Compound & Space group & Case & Method & Ionization potential [eV] \\
\hline
InPSe2S2 & C2/m & (001) surface, from the bulk band edges & ML-HSE & 6.49 \\
ZrS3 & P21/m & (001) surface, from the bulk band edges & ML-HSE & 6.66 \\
AsCsF$_5$KO & I4mm & (112) facet, from the bulk band edges & ML-HSE & 8.20 \\
AgZnAlS3 & Cm & (11-4) surface, from the bulk band edges & ML-HSE & 6.35 \\
GeO$_5$Sc$_2$ & Pnnm & (110) facet, from the bulk band edges & ML-HSE & 9.13 \\
Ca$_2$CdIrO$_6$ & R-3 & (01-12) facet, from the bulk band edges & ML-r²SCAN & 4.61 \\
PtSnO4 & Pmn21 & (110) surface, from the bulk band edges & ML-r²SCAN & 7.53 \\
HgMgO$_2$ & R-3m & (10-14) facet, from the bulk band edges & ML-HSE & 6.79 \\
Cs$_2$O$_4$Zn$_3$ & Ibam & (321) facet, from the bulk band edges & ML-HSE & 4.51 \\
Ra2CaWO6 & I4/m & (101) surface, from the bulk band edges & ML-HSE & 4.08 \\
K2PtS2 & Immm & (112) surface, from the bulk band edges & ML-r2SCAN+rVV10 & 4.39 \\
AsSb$_3$Si$_2$Zn$_2$ & C2 & (001) facet, from the bulk band edges & ML-r²SCAN & 4.46 \\
Ba$_2$O$_7$Ta$_2$ & P-1 & (10-1) facet, from the bulk band edges & ML-r²SCAN & 6.17 \\
O$_9$Sb$_4$Zn & P2/c & (111) facet, from the bulk band edges & ML-r²SCAN & 7.07 \\
Pt$_3$Rb$_2$Se$_6$U & Fmmm & (001) facet, from the bulk band edges & ML-HSE & 3.99 \\
Be3P2 & Pmma & (001) surface, from the bulk band edges & ML-r²SCAN & 4.73 \\
H$_2$O$_6$STi & Pnma & (410) facet, from the bulk band edges & ML-HSE & 9.05 \\
CrGa$_3$O$_6$ & P-1 & (010) facet, from the bulk band edges & ML-HSE & 7.23 \\
Fr$_3$PaS$_4$ & Cmmm & (110) facet, from the bulk band edges & ML-HSE & 3.63 \\
TiFe2S4 & Fd-3m & (100) surface, from the bulk band edges & ML-r2SCAN+U & 5.70 \\
AgAs$_4$In$_8$K$_3$S$_8$ & P-1 & (100) facet, from the bulk band edges & ML-r2SCAN+rVV10 & 4.75 \\
AlO(NO3) & P-3 & (11-21) surface, from the bulk band edges & ML-HSE & 9.34 \\
nickel chromate & Cmcm & (011) facet, from the bulk band edges & ML-HSE & 8.77 \\
NaMgSb3OF16 & Pm & (010) surface, from the bulk band edges & ML-HSE & 11.42 \\
HfSi2O6 & C2/c & (110) surface, from the bulk band edges & ML-HSE & 8.22 \\
Ba$_5$MnN$_9$Ta$_3$ & C2 & (001) facet, from the bulk band edges & ML-r²SCAN & 2.25 \\
GaO$_6$TaTi & P-42$_1$m & (001) facet, from the bulk band edges & ML-r²SCAN & 6.65 \\
Na4CeAc3S8 & R-3m & (11-20) surface, from the bulk band edges & ML-HSE & 4.72 \\
C$_4$H$_{12}$N$_2$O$_{10}$P$_2$Ge$_2$ & P2$_1$/c & (010) facet, from the bulk band edges & ML-HSE & 8.08 \\
Cs$_3$Gd$_4$K$_4$NaO$_{20}$Ta$_4$ & P-1 & (-111) facet, from the bulk band edges & ML-r²SCAN & 4.27 \\
AgGeTe$_3$Zn & P2$_1$/c & (012) facet, from the bulk band edges & ML-HSE & 5.50 \\
K7Pd6Se12I & R3m & (10-11) surface, from the bulk band edges & ML-HSE & 4.87 \\